Crystal & Symmetry & Case & Functional & Remark & Result \\
\hline
CuRuGa & P3m1 & - & ML-HSE06 & - & estimated band gap 0.0 eV \\
BaCa(CO3)2 & P321 & N on O's site & ML-r2SCAN with HSE06 band edges & further charges may be stable & transition level above valence band (0/-1) 2.8 eV \\